Learned estimates of DFT results for known or invented materials (not first-principles results):

| Compound | Symmetry | System | Functional | Remark | Result |
|---|---|---|---|---|---|
| Sr15CrGa6W3 | #2 | - | ML-r²SCAN | - | bulk-to-shear modulus ratio 1.78 |
| Rb2SrThO4 | P2/m | - | ML-r²SCAN | - | phonon cutoff frequency 528 cm-1 |
| ZrCo6Ga | P4/mmm | - | ML-r²SCAN | - | degree of spin polarisation at the Fermi energy -60 % |
| PdZrF6 | P-42m | - | ML-r²SCAN | - | hole effective mass mh* in the (001) plane 14.5 mₑ |
| Pt3Sn (111) on orthorhombic perovskite-structured YAlO3 (010) | - | - | ML-r2SCAN+rVV10 | this method failed a lab check | angle of contact 85 degrees |
| TiFeNbW | F-43m | - | ML-r²SCAN | - | ε″(633 nm) 27.4 |
| Th5In2Ni6B2Ir8 | #51 | - | ML-r²SCAN | - | optical dielectric constant (real part, 633 nm) 3.3 |
| TaIr6Zn | #187 | - | ML-r²SCAN | - | localised surface plasmon Q factor (−ε1/ε2) for 633 nm light 0.00 |
| Fe4Pt2CuSi | P-4m2 | - | ML-r²SCAN | - | degree of spin polarisation at the Fermi energy -37 % |
| Cr2Pd9Sn | #62 | - | ML-r²SCAN | - | unsigned degree of spin polarisation at EF 0.5 % |
| Cs2FePb | #63 | - | ML-r2SCAN shifted to the HSE06 gap with spin–orbit coupling | - | refractive index for 589 nm light polarised parallel to the c-axis 3.09 |
| Ca2ZnSn6As6 | #127 | - | ML-r²SCAN | - | absorptive part of the interband relative permittivity at 3 eV 21.6 |
| CoTaF7 | P21/m | - | ML-r2SCAN0, of the electrons alone, at long wavelengths | - | optical index n 1.490 |
| Ca2CoRu3B4 | P-4m2 | - | ML-r²SCAN | - | opaque-surface solar absorptance α_sol 56.0 % |
| Cs3Zr3Ag2Bi6Au5 | #85 | - | ML-r²SCAN | - | electronic part of the polarisability (αel) 85 Å³ per formula unit |
| Sr4HfGe3O12 | #229 | - | ML-r2SCAN+U and HSE06 | - | elastic modulus c44 127.2 GPa |
| Ba4Al4SnSe12 | P-421c | (110) surface, from the bulk band edges | ML-HSE06 | - | electron affinity χ 3.18 eV |
| LiIn8Al7O24 | #187 | - | ML-HSEsol | - | predicted Eg (with SOC) 2.57 eV |
| Pd3Al2 | #139 | - | ML-r²SCAN | - | elastic modulus (E) 138 GPa |
| Ni2PtO4 | Pbam | - | ML-r2SCAN+U shifted to the HSE06 gap | - | refractive-index anisotropy at 589 nm 0.141 |
| Co8Ni13B6Bi2 | #225 | - | ML-r²SCAN | - | unsigned degree of spin polarisation at EF 30.0 % |
| cubic K2SiF6 (111)/tetragonal Ba2ZrS4 (001) stack | - | - | ML-r2SCAN+rVV10 | - | interface dipole Δ -0.50 eV |
| Zr10Al15Pt3Au2 | #65 | - | ML-r²SCAN | - | absorptive part of the interband relative permittivity at 2 eV 21.6 |
| Al8GeO14 | #26 | - | ML-r²SCAN | - | calculated density 3.33 g/cc |